Within ML-r2SCAN and r2SCAN+rVV10, Cs3Mg12Te4As11 [P4/mmm] is found to have a static permittivity of 11.0.

Within ML-DFT (r2SCAN), KFe(AsO4)F [C2/c] is found to have a static permittivity of 11.2.

Within ML-hybrid DFT (HSE06), CaTa2O6 [R3] is found to have a static permittivity of 42.2.

Cu2ScCrO4 [P-3m1] was studied in ML-r2SCAN, with HSE06's ε∞, where its static permittivity equals 9.9.